Estimates for ideal, clean interfaces

When Pnma Ba3GeO(010) on Fm-3m MgS(100) is calculated with ML-r2SCAN+rVV10, the ideal work of separation is 0.74 J/m2.

When I41/amd dimolybdenum nitride (100) on a P21/m hafnium trisulfide (001) substrate is calculated with ML-r2SCAN+rVV10 (remark: this method failed a lab check: work of separation), the ideal work of separation is 1.57 J/m2.

When Pm-3m TmTl(110) on a R-3m boron subphosphide (10-11) substrate is calculated with ML-r2SCAN+rVV10 (remark: this method failed a lab check: work of separation), the ideal work of separation is 3 J/m2.

When P63/mmc magnesium(0001) on a R-3m KLaTe2(10-11) substrate is calculated with ML-r2SCAN+rVV10 (remark: this method failed a lab check: work of separation), the ideal work of separation is 0.35 J/m2.

We ran ML-r2SCAN+rVV10 on P212121 BaSiO3(001) on R-3c GaF3(11-20) and found that its ideal work of separation is 0.89 J/m2.

When Pnma thallium(III) fluoride (010) on a P42/mnm manganese(II) fluoride (101) substrate is calculated with ML-r2SCAN+rVV10, the ideal work of separation is 1.14 J/m2.

We ran ML-r2SCAN+rVV10 on Fd-3m ScNi2(111) on a P-3m1 zirconium ditelluride (0001) substrate and found that its ideal work of separation is 1.5 J/m2.

We ran ML-r2SCAN+rVV10 on P6/mmm FeSn(0001) on Fm-3m PtSn2(110) and found that its ideal work of separation is 2.14 J/m2.

We ran ML-r2SCAN+rVV10 on Pm-3m Pd3Sn(100) on a P4/nmm lead chlorofluoride (001) substrate (remark: this method failed a lab check: work of separation) and found that its ideal work of separation is 0.89 J/m2.

When P-3m1 ThCu2P2(0001) on I222 Ag2BaSnS4(010) is calculated with ML-r2SCAN+rVV10, the ideal work of separation is 0.6 J/m2.

We ran ML-r2SCAN+rVV10 on P21/c molybdenum dioxide (10-1) on a R-3m Bi4Se3(0001) substrate and found that its ideal work of separation is 0.41 J/m2.

We ran ML-r2SCAN+rVV10 on Pm-3m TbMg(100) on a Cmcm titanium disilicide (010) substrate and found that its ideal work of separation is 3.17 J/m2.